Estimates, from a fitted model

For each compound: ML-estimated volume per atom [Å³]; ML-estimated formation enthalpy [eV/atom]
U₂Cs₂Mn₃P₂S₁₅: 25.8, -1.12
ThPo4I: 39.0, -0.64
CsNpLi₀.₀₄Ag₀.₉₆S₃: 26.9, -1.44
U₂P₇Pd₁₂: 15.45, -0.70
PuTe₀.₂Ir₁.₈: 18.18, -0.68
PuI₃.₆Cl₀.₄O₁₂: 15.68, -0.87
La₃In₁₃PuPt₂Ru₃: 22.5, -0.55
RbThMo₂ClS₈: 25.9, -1.16
GaUF: 17.76, -1.90
SrTh₂S₅: 23.7, -2.34
UNiSbS: 19.49, -0.97
tetragonal ThSe₃ [I4/mmm]: 26.7, -1.50
Th₂SeN₂: 20.0, -2.21
Th₃Cu₄Sn₄: 21.7, -0.50
cubic InPu₃ [Pm-3m]: 26.1, -0.44
Li₂₃U₆: 22.5, 0.09